ML-r2SCAN gives tetragonal Lu2 N2 S2 V1 (I41/acd, no. 142) an orientation-averaged linear expansion coefficient α(300 K) of 8.9 10⁻⁶/K.
ML-r2SCAN+rVV10 gives the cadmium (0001)/single-layer bismuth oxychloride contact a work of separation without relaxation of 0.31 J m-2.